ML estimates for possibly hypothetical materials.

1. 40.8Ta2O5·32.4ZrO2·26.8GeO2 glass: ML-r2SCAN with HSE06's shift (remark: a learned potential made the glass; this method failed a lab check) estimated optical band gap (Tauc) 4.85 eV
2. CaZnGa in C2/m: ML-r2SCAN plasma frequency 4.39 eV
3. CaScO(CuO3) in Pnma: ML-r2SCAN high-frequency dielectric constant ε_∞ 6.71
4. Pa (110)/Ta3N5 (001) interface: ML-r2SCAN+rVV10 (remark: this method failed a lab check) W_sep 3.34 J m-2